# Surrogate-model predictions for known or invented materials (not calculations)

When Yb₂ZrO₅ (#63) is calculated with ML-r2SCAN meta-GGA, the predicted smallest direct gap is 0.81 eV.
When BiInTiS₅ (#19) is calculated with ML-r²SCAN+rVV10, the predicted smallest direct gap is 1.04 eV.